Predictions of a model fitted to DFT for real and hypothetical materials.

InGaAs (In fraction 0.125)/ZnMgS (Zn fraction 0.375), (001) orientation, at the in-plane lattice constant of GaAs
functional: ML-HSE06 with spin–orbit coupling
remark: this method failed a lab check
valence band step from Zn0.375Mg0.625S to In0.125Ga0.875As: 2.15 eV

In0.0625Ga0.9375As/AlAs0.75Sb0.25 on In0.4375Al0.5625As(001)
functional: ML-HSE06 with spin–orbit coupling
remark: this method failed a lab check
valence band step from AlAs0.75Sb0.25 to In0.0625Ga0.9375As: 0.33 eV

InGaAs (In fraction 0.9375)/InAlAs (In fraction 0.5625), (001) orientation, at the in-plane lattice constant of GaAs0.25Sb0.75
functional: ML-HSE06 with spin–orbit coupling
remark: this method failed a lab check
valence band step from In0.5625Al0.4375As to In0.9375Ga0.0625As: 0.22 eV

GaAsSb (Sb fraction 0.8125)/Al0.25Ga0.75As0.9375P0.0625, (110) orientation, at the in-plane lattice constant of GaAs
functional: ML-HSE06 with spin–orbit coupling
remark: this method failed a lab check
valence band step from Al0.25Ga0.75As0.9375P0.0625 to GaAs0.1875Sb0.8125: 1.19 eV

Zn0.4375Cd0.5625Se/AlAs0.375Sb0.625 on InP(001)
functional: ML-HSE06 with spin–orbit coupling
remark: this method failed a lab check
valence band step from AlAs0.375Sb0.625 to Zn0.4375Cd0.5625Se: -1.11 eV

In0.375Ga0.625As0.875Sb0.125/In0.125Al0.875As0.6875Sb0.3125, (001) orientation, at the in-plane lattice constant of In0.75Ga0.25As
functional: ML-HSE06 with spin–orbit coupling
remark: this method failed a lab check
valence band step from In0.125Al0.875As0.6875Sb0.3125 to In0.375Ga0.625As0.875Sb0.125: 0.26 eV

HgZnTe (Hg fraction 0.375)/ZnCdTe (Zn fraction 0.3125), (001) orientation, at the in-plane lattice constant of CdTe
functional: ML-HSE06 with spin–orbit coupling
remark: this method failed a lab check
valence band step from Zn0.3125Cd0.6875Te to Hg0.375Zn0.625Te: 0.27 eV

In0.9375Al0.0625P/GaAs0.8125P0.1875 on AlP0.3125Sb0.6875(001)
functional: ML-HSE06 with spin–orbit coupling
remark: this method failed a lab check
valence band step from GaAs0.8125P0.1875 to In0.9375Al0.0625P: -0.58 eV

In0.75Al0.25As0.125P0.875/AlAs, (001) orientation, at the in-plane lattice constant of AlAs0.8125P0.1875
functional: ML-HSE06 with spin–orbit coupling
remark: this method failed a lab check
valence band step from AlAs to In0.75Al0.25As0.125P0.875: 0.13 eV

SiGe (Ge fraction 0.09375)/ZnSSe (Se fraction 0.6875), (001) orientation, at the in-plane lattice constant of Si0.1875Ge0.8125
functional: ML-HSE06 with spin–orbit coupling
remark: this method failed a lab check
valence band step from ZnS0.3125Se0.6875 to Si0.90625Ge0.09375: 0.91 eV

AlAs/In0.125Ga0.875As0.9375P0.0625, (110) orientation, at the in-plane lattice constant of InP
functional: ML-HSE06 with spin–orbit coupling
remark: this method failed a lab check
valence band step from In0.125Ga0.875As0.9375P0.0625 to AlAs: -0.51 eV

In0.375Ga0.625As0.875Sb0.125/In0.625Ga0.375As0.5P0.5 on InP(001)
functional: ML-HSE06 with spin–orbit coupling
remark: this method failed a lab check
valence band step from In0.625Ga0.375As0.5P0.5 to In0.375Ga0.625As0.875Sb0.125: 0.32 eV